According to ML-r2SCAN+rVV10, fluorite-structured SrF2(110) covered by Cu(111) (remark: this method failed a lab check) has a contact angle of 139 °. At the ML-r2SCAN meta-GGA level, AlCu12Ni2Sn [Cmc21] shows a reflectivity at 550 nm of 65 %. According to ML-r2SCAN meta-GGA, Au3Ge5P6 [I-43m] has an energy-harvesting figure of merit FOM_max of 0.2 GPa. According to ML-r2SCAN meta-GGA, Ca3Ge2B6O16 [P-1] has a vibrational contribution to the free energy at 200 K of 99 meV atom⁻¹.